* ErSi/SiGe (001) metal-semiconductor junction: ML-r²SCAN interface energy 0.86 J/m²
* Ti5Sn3/Si (111) metal-semiconductor junction: ML-r²SCAN interface energy 0.05 J/m²
* VRh on AlN(000-1): ML-r²SCAN interface energy 1.88 J/m²
* Hf3Si2/GaN (0001) metal-semiconductor junction: ML-r²SCAN interface energy -0.11 J/m²
* Tl/InAs (110) metal-semiconductor junction: ML-r²SCAN interface energy 0.52 J/m²
* NbRh3 on Si(111), with segregated C: ML-r²SCAN interface energy -0.62 J/m²
* Yb3Ge5 on 4H-SiC(0001): ML-r²SCAN interface energy 2.01 J/m²
* VNi3/InGaAs2 (001) metal-semiconductor junction: ML-r²SCAN interface energy 0.91 J/m²